Machine-learning estimates for known or invented materials.

## amorphous tin strontium oxide (Sn0.9Sr0.1O1.9)
ML-DFT (r2SCAN) results
remark: a learned potential made the glass
dielectric constant κ (static): 14

## La2Mg5Ag3 (Cmm2), La and Ag on each other's sites, charge: 0
ML-DFT (r2SCAN) results
defect formation energy E_form of a closely spaced antisite pair: 1.5 eV

## amorphous Ta60Co40 oxide
ML-DFT (r2SCAN) results
remark: a learned potential made the glass
dielectric constant κ (static): 17

## CaZn2 (P63/mmc), Ca_Zn–Zn_Ca double antisite, charge: 0
ML-DFT (r2SCAN) results
defect formation energy E_form of a closely spaced antisite pair: 2.0 eV

## Rb2Se5 (C2/m)
ML-HSEsol results
estimated E_g: 1.3 eV

## Sr4Ge3Si (Pmm2)
ML-DFT (r2SCAN) results
rigidity modulus: 31 GPa

## Mg2RuH6 (Fm-3m), (110) surface
ML-r²SCAN+rVV10 results
ionization potential (IP): 5.9 eV

## CuAl2O4 (I-4), (101) surface, from the bulk band edges
ML-r²SCAN+U results
ionization potential (IP): 7.0 eV